# ML estimates for known or invented materials (not simulated directly)

ML-r²SCAN gives a neutral tungsten-site vacancy in WP$_2$Se$_7$ (R-3m, no. 166) a vacancy-induced Δμ$_{tot}$ of 0.010 μ_B.
ML-r²SCAN gives cubic NdCu3Ni4O12 (No. 204) (remark: 4f moments left out) a modulus of the electron spin polarization P(E$_F$) of 100.0 %.